Estimates, from a fitted model

For each compound: ML-estimated volume per atom [Å³]; ML-estimated formation energy [eV/at.]
KLiH4U2N2O6 = 12.7 -1.9
Na3NpH2Te6 (Fdd2) = 29 -0.68
CeTh13 = 33 -0.06
CsAgUTe3 = 35 -1.0
UH5.82K0.18C5O6 = 11.4 -1.0
U4Ti7As6 = 18.5 -0.9
PuRh2.9Nb0.1B2 = 13.1 -0.66
Pa6HI11 (Pna21) = 34 -1.0
TmNp3Te3N4 = 19.9 -1.5
RbNpAuS2.85Ni0.15 = 25 -1.3
Cs5PuO6Br8 = 32 -1.7
UCoPt5 = 16.1 -0.51
Tl4Po3Cl10 = 30 -0.9
RbUSeO6F = 17.2 -2.3
Th3H2OF12 (Cm) = 13.2 -3.8
CsU2BiO8 (C2/m) = 17.6 -2.8